Surrogate-model predictions

[ML-predicted HSE06] cubic ZnSe, one Si atom in place of a host Se atom immediately neighbouring a single Ba atom replacing Zn (remark: shallow levels aren't counted): ε(-1/-2) − E_V = 1.66 eV
[ML-estimated HSE06] β-Si3N4, S substituting for N directly beside one Li atom in place of a host Si atom (remark: shallow levels aren't counted): energy of the -1/-2 transition above the valence band top = 2.04 eV